Estimates, from a fitted model

Table. ML-estimated fundamental band gap [eV].
Sr2CuSe3: 1.51
Be0.54Zn0.46O: 5.38
CeGaO3: 2.53
SrHg0.98Cd0.02GeSe4: 2.35
SnS0.97Se0.03: 1.10
Na2CdGe2Se5.7S0.3: 2.33
Mg1.07Ga1.88Al0.06O4: 5.50
Sr3SiS: 0.96
AlP(SeO4)2 (P2_1/c, monoclinic): 5.50
La0.16Y0.84H3: 2.45
Zn3Cr0.15InGa0.85O6: 3.02
Pr0.25La0.75GdS2Br2: 3.12
DyCd6Hg3S16: 2.03
Ce(AgS)3: 1.54
Cu1.66Ag0.34ZnSnSe4: 0.99
SmNb0.99Ta0.01O4 (C2/c): 4.82
Ca3Cr1.8Rh0.2Si3O12: 3.32
Sr2NdNbS6: 1.54
Zn0.03Cu0.97SiH2O4: 3.83
GaAs0.9Bi0.1: 0.82
CeLaSe3 (Pnma, orthorhombic): 1.10
Be(ScSe2)2 (Fd-3m, cubic): 1.55
Ba1.5Ca0.5MnAg1.86Se2O2: 1.30
KCsCr2O7: 2.31
As10Ba6In2Na8Zr: 1.09
EuTb0.8Sb0.2CuSe3: 1.54
Li2Ga2GeTe6: 1.08
samarium orthoantimonate (SmSbO4): 4.13
Cs2SnBr0.57Cl5.43 (Fm-3m, cubic): 4.16
AlTe0.8Se0.2: 1.93
K6ZnAs3: 1.10
Rb1.8Cs0.2SiP2: 1.94